Surrogate-model predictions

Si2N2O (Cmc21), migration of interstitial Cu, orthorhombic, charge -1
functional: ML-r2SCAN
hopping barrier for long-range diffusion: 0.42 eV

alpha-quartz SiO2 (P3221), complex of tellurium on the oxygen site and a potassium atom at an interstitial site
functional: ML-HSE06
binding energy of the complex formed via Te_O(+1) + K_i(+1) → Te_O–K_i(+2): -0.53 eV

cuprite (Cu2O), Fe on Cu's site next to a vacancy of O
functional: surrogate HSE06
binding energy (attraction positive) for Fe_Cu(+1) + v_O(0) → Fe_Cu–v_O(+1): 0.11 eV

ZnS (F-43m), Ge_Zn bound to a nearest-neighbour Zn vacancy in the 0 charge state, zinc-blende
functional: surrogate r2SCAN
migration energy: 1.8 eV

rhombohedral perovskite LaAlO3, substitutional Ba on the Al site as a nearest neighbour of the La monovacancy
functional: ML-estimated HSE06
fixed-charge binding energy for Ba_Al(+1) + v_La(-1) → Ba_Al–v_La(0): 2.88 eV

hexagonal La2O3, N on O's site next to W on La's site
functional: ML-estimated HSE06
remark: shallow levels aren't counted
ε(-3/-4) − E_V: 5.11 eV

Si3N4, substitutional S on the N sublattice diffusing with a N vacancy, q = 0, β-phase
functional: estimated r2SCAN
hopping barrier for long-range diffusion: 5.31 eV

monoclinic ZrO2, Ba at a Zr site next to C substituting for O
functional: ML-estimated HSE06
remark: shallow levels aren't counted
+4/+2 level relative to the VBM: 2.75 eV

monoclinic HfO2, +2 state of interstitially diffusing Pd
functional: ML-r2SCAN
migration barrier: 3.71 eV

wurtzite ZnO (P63mc), F at a site normally held by O and interstitial Cr on neighbouring sites
functional: ML-predicted HSE06
binding energy associated with F_O(+1) + Cr_i(+1) → F_O–Cr_i(+2): -0.53 eV

bulk 2H-MoS2, substitutional Ni on the Mo sublattice beside C at a S site
functional: ML-estimated HSE06
remark: shallow levels aren't counted
location of ε(-2/-3) above the valence band edge: 1.43 eV

wurtzite AlN, O substituting for N adjacent to Ga occupying one N site
functional: ML-estimated HSE06
remark: shallow levels aren't counted
ε(+2/+1) referenced to the valence band edge: 1.74 eV